Estimates for ideal, clean interfaces

{"compound": "P6/mmm TiB2(0001) on P63/mmc TlInS2(0001)", "method": "surrogate r²SCAN+rVV10", "remark": "this method failed a lab check: work of separation", "work of separation per unit area [J/m²]": 1.1}
{"compound": "Nb3Pt(110) (Pm-3n)/Cu(100) (Fm-3m) stack", "method": "surrogate r²SCAN+rVV10", "work of separation per unit area [J/m²]": 3.7}